Estimates, from a fitted model

# ML-estimated band gap [electronvolts]; ML-estimated linear thermal expansion coefficient [10⁻⁶/K]; ML-estimated enthalpy of formation from the elements [eV per atom]; ML-estimated highest phonon frequency [THz]; ML-estimated Debye temperature [K]
Ca0.7Mg0.3SnN2 2.34 9.5 -0.63 19.1 515
Rb4Hf0.3Zr2.7Se14 1.85 24.8 -1.2 8.92 176
Cs2HgGe3Se8 2.17 19.1 -0.64 9.54 145
Te4ZnIn1.92Cr0.08 1.32 9.2 -0.45 6.07 177
Cs2CuCl3.26Br0.74 1.98 29.7 -1.7 9.54 131
KGa2F7 8.42 14.8 -3.0 19.3 405
Cu2Hg0.02Cd0.98GeSe4 1.17 8.7 -0.41 8.12 232
Ga2Se0.13Te2.87 1.12 10.8 -0.55 7.58 196
In2Sn2S5 1.48 12.8 -0.60 9.39 221
Nd4Ni(SbS5)2 1.22 12.8 -1.5 10.9 272
ReP2 0.62 6.1 -0.47 15.3 530
SrAgTmSe3 2.18 14.6 -1.7 5.57 217
Mo0.19W0.81S1.44Se0.56 1.89 7.6 -0.8 13.6 269
AsIO 2.54 24.8 -0.77 19.3 161
In0.74Ga0.26As 0.56 5.8 -0.31 7.29 259
Ca3Ni2Cl2O4 2.26 16.9 -2.4 19.1 368